At the ML-DFT (r2SCAN) level, amorphous Fe31Mo24Al31P14 (remark: a learned potential made the glass) shows a formation energy of -0.12 eV atom⁻¹.
According to ML-DFT (r2SCAN), Fe–Nb–B amorphous alloy (53 at.% Fe, 32 at.% Nb and 15 at.% B) (remark: a learned potential made the glass) has a formation energy of 0.05 eV atom⁻¹.
At the ML-r2SCAN+rVV10 level, amorphous indium tungsten gallium tantalum oxide (W/(In+W+Ga+Ta) = 0.18, Ga/(In+W+Ga+Ta) = 0.12, Ta/(In+W+Ga+Ta) = 0.06) (remark: a learned potential made the glass) shows a formation energy of -2.02 eV atom⁻¹.
At the ML-r2SCAN+rVV10 level, a-NbZrBON (18.4 at.% Nb, 9.9 at.% Zr, 5.8 at.% B, 49.5 at.% O and 16.5 at.% N) (remark: a learned potential made the glass) shows a formation energy of -2.57 eV atom⁻¹.
At the ML-r2SCAN+rVV10 level, a-Ge–As–B (59 at.% Ge, 34 at.% As and 7 at.% B) (remark: a learned potential made the glass) shows a formation energy of 0.11 eV atom⁻¹.
At the ML-r2SCAN+rVV10 level, a-GeBON (25.1 at.% Ge, 13.5 at.% B, 43.6 at.% O and 17.8 at.% N) (remark: a learned potential made the glass) shows a formation energy of -1.50 eV atom⁻¹.
At the ML-r2SCAN+rVV10 level, amorphous La51Hf42Pb7 oxide (remark: a learned potential made the glass) shows a formation energy of -3.62 eV atom⁻¹.
According to ML-r2SCAN+rVV10, amorphous Si93P7 oxide (remark: a learned potential made the glass) has a formation energy of -2.92 eV atom⁻¹.
According to ML-r2SCAN+rVV10, amorphous Ba53La43Ge4 oxide (remark: a learned potential made the glass) has a formation energy of -3.18 eV atom⁻¹.
According to ML-r2SCAN+rVV10, amorphous Zr81Fe19 oxide (remark: a learned potential made the glass) has a formation energy of -3.44 eV atom⁻¹.
According to ML-r2SCAN+rVV10, amorphous boron silicon aluminum yttrium oxide (Si/(B+Si+Al+Y) = 0.25, Al/(B+Si+Al+Y) = 0.19, Y/(B+Si+Al+Y) = 0.13) (remark: a learned potential made the glass) has a formation energy of -2.95 eV atom⁻¹.
At the ML-r2SCAN+rVV10 level, a-In–Si–Te (15 at.% In, 10 at.% Si and 75 at.% Te) (remark: a learned potential made the glass) shows a formation energy of -0.07 eV atom⁻¹.